A fitted model's guesses:

With ML-r2SCAN+rVV10 with HSE06 band edges, we obtain for the ML Bi2Te3/Cd (0001) interface (remark: this method failed a lab check) an n-type Schottky barrier height of -0.80 eV.
Calculations on the ML α-In2Se3 (tetrahedral In down)/TiN (100) interface with ML-r2SCAN+rVV10 with HSE06 band edges (remark: this method failed a lab check) yield an n-type Schottky barrier height of -0.11 eV.
Calculations on monolayer WS2 on Hf(0001) with ML-r2SCAN+rVV10 with HSE06 band edges (remark: this method failed a lab check) yield an n-type Schottky barrier height of 0.83 eV.
Calculations on monolayer antimonene on Ru(11-20) with ML-r2SCAN+rVV10 with HSE06 band edges (remark: this method failed a lab check) yield an n-type Schottky barrier height of 1.01 eV.
Calculations on the ML BiOI/Os (0001) interface with ML-r2SCAN+rVV10 with HSE06 band edges (remark: this method failed a lab check) yield an n-type Schottky barrier height of -0.50 eV.
With ML-r2SCAN+rVV10 with HSE06 band edges, we obtain for monolayer PbI2 on HfN(100) (remark: this method failed a lab check) an n-type Schottky barrier height of 0.51 eV.
Calculations on the ML SnSe2/Mg (0001) interface with ML-r2SCAN+rVV10 with HSE06 band edges (remark: this method failed a lab check) yield an n-type Schottky barrier height of 0.09 eV.
With ML-r2SCAN+rVV10 with HSE06 band edges, we obtain for the ML PdS2/NbSe2 interface (remark: this method failed a lab check) an n-type Schottky barrier height of 1.49 eV.
With ML-r2SCAN+rVV10 with HSE06 band edges, we obtain for monolayer MoSe2 on CoSi2(110) (remark: this method failed a lab check) an n-type Schottky barrier height of 0.68 eV.
With ML-r2SCAN+rVV10 with HSE06 band edges, we obtain for the ML SnO/Au (110) interface (remark: this method failed a lab check) an n-type Schottky barrier height of 1.60 eV.
With ML-r2SCAN+rVV10 with HSE06 band edges, we obtain for the ML TiS3/ZrSiS interface (remark: this method failed a lab check) an n-type Schottky barrier height of 0.33 eV.
With ML-r2SCAN+rVV10 with HSE06 band edges, we obtain for the ML MoSi2N4/ZrSiS interface (remark: this method failed a lab check) an n-type Schottky barrier height of 1.26 eV.
Calculations on the ML SnSe/Al (110) interface with ML-r2SCAN+rVV10 with HSE06 band edges (remark: this method failed a lab check) yield an n-type Schottky barrier height of 0.58 eV.
With ML-r2SCAN+rVV10 with HSE06 band edges, we obtain for the ML GaSe/Td-WTe2 interface (remark: this method failed a lab check) an n-type Schottky barrier height of 1.26 eV.
Calculations on the ML SnSe/Al (111) interface with ML-r2SCAN+rVV10 with HSE06 band edges (remark: this method failed a lab check) yield an n-type Schottky barrier height of 0.62 eV.
Calculations on the ML TiS3/As (0001) interface with ML-r2SCAN+rVV10 with HSE06 band edges (remark: this method failed a lab check) yield an n-type Schottky barrier height of 0.28 eV.
Calculations on the ML Bi2Se3/HfN (100) interface with ML-r2SCAN+rVV10 with HSE06 band edges (remark: this method failed a lab check) yield an n-type Schottky barrier height of -0.88 eV.
With ML-r2SCAN+rVV10 with HSE06 band edges, we obtain for monolayer ZrS3 on IrO2(110) (remark: this method failed a lab check) an n-type Schottky barrier height of 0.75 eV.
With ML-r2SCAN+rVV10 with HSE06 band edges, we obtain for the ML PdSe2/NbN (100) interface (remark: this method failed a lab check) an n-type Schottky barrier height of 0.85 eV.
Calculations on the ML MoTe2/NiAl (110) interface with ML-r2SCAN+rVV10 with HSE06 band edges (remark: this method failed a lab check) yield an n-type Schottky barrier height of 0.54 eV.
With ML-r2SCAN+rVV10 with HSE06 band edges, we obtain for the ML ZrSe2/RuAl (110) interface (remark: this method failed a lab check) an n-type Schottky barrier height of 0.36 eV.
With ML-r2SCAN+rVV10 with HSE06 band edges, we obtain for monolayer MoS2 on VN(100) (remark: this method failed a lab check) an n-type Schottky barrier height of 0.22 eV.
With ML-r2SCAN+rVV10 with HSE06 band edges, we obtain for monolayer SnS on Pd(100) (remark: this method failed a lab check) an n-type Schottky barrier height of 0.84 eV.
Calculations on the ML WSe2/VTe2 interface with ML-r2SCAN+rVV10 with HSE06 band edges (remark: this method failed a lab check) yield an n-type Schottky barrier height of 1.30 eV.
Calculations on monolayer PdSe2 on Td-WTe2 with ML-r2SCAN+rVV10 with HSE06 band edges (remark: this method failed a lab check) yield an n-type Schottky barrier height of 1.09 eV.
With ML-r2SCAN+rVV10 with HSE06 band edges, we obtain for the ML phosphorene/Tl (10-10) interface (remark: this method failed a lab check) an n-type Schottky barrier height of 0.31 eV.
With ML-r2SCAN+rVV10 with HSE06 band edges, we obtain for the ML BiOCl/NiAl (110) interface (remark: this method failed a lab check) an n-type Schottky barrier height of -0.01 eV.
Calculations on monolayer WSSe (S side down) on Zn(0001) with ML-r2SCAN+rVV10 with HSE06 band edges (remark: this method failed a lab check) yield an n-type Schottky barrier height of 0.37 eV.
Calculations on the ML antimonene/Nb2CS2 interface with ML-r2SCAN+rVV10 with HSE06 band edges (remark: this method failed a lab check) yield an n-type Schottky barrier height of 1.59 eV.
Calculations on the ML TiS3/Cu3Au (111) interface with ML-r2SCAN+rVV10 with HSE06 band edges (remark: this method failed a lab check) yield an n-type Schottky barrier height of 0.19 eV.
With ML-r2SCAN+rVV10 with HSE06 band edges, we obtain for the ML TiS3/HfSiS interface (remark: this method failed a lab check) an n-type Schottky barrier height of 0.30 eV.
Calculations on the ML SnO/NiSi2 (111) interface with ML-r2SCAN+rVV10 with HSE06 band edges (remark: this method failed a lab check) yield an n-type Schottky barrier height of 1.65 eV.